| Compound | Symmetry | Functional | E_onset (direct absorption, α = 1/μm) [eV] |
|---|---|---|---|
| MgAgAsO4 | I-4 | ML-r²SCAN shifted to the HSE06 gap | 4.28 |
| Ba₂Br₁₄CdCr₂Cu | C2/c, no. 15 | ML-r²SCAN+U shifted to the HSE06 gap | 1.79 |
| Ag2CdSiO4 | I-4 | ML-r²SCAN shifted to the HSE06 gap | 2.24 |
| C₁₃H₁₃FN₂O₃ | P1̄, no. 2 | ML-r²SCAN+rVV10 shifted to the HSE06 gap | 3.77 |
| S₁₀Sn₇ | R32, no. 155 | ML-r²SCAN+rVV10 shifted to the HSE06 gap | 1.66 |
| Bi₃CuMn₉O₁₉ | P1̄, no. 2 | ML-r²SCAN+U shifted to the HSE06 gap | 2.21 |
| CLu₂Se | P6₃/mmc, no. 194 | ML-r²SCAN shifted to the HSE06 gap | 1.35 |
| Ba₃S₂Te | P3̄m1, no. 164 | ML-r²SCAN+rVV10 shifted to the HSE06 gap | 2.64 |